# Machine-learning estimates for known or invented materials (not calculations)

Sc(0001) on Y2SiO5(−111) (X2 oxyorthosilicate structure) / ML-r2SCAN+rVV10 with HSE06 band edges / electron Schottky barrier: 1.68 eV
niobium(110)/yttrium phosphate (100) / ML-r2SCAN+rVV10 with HSE06 band edges / electron Schottky barrier: 3.07 eV
Au(001) on La-ended La2SiO5(010) (X1 oxyorthosilicate structure) / ML-r2SCAN+rVV10 with HSE06 band edges / electron Schottky barrier: 3.25 eV
lead(111)/calcium fluoride (111) / ML-r2SCAN+rVV10 with HSE06 band edges / electron Schottky barrier: 3.60 eV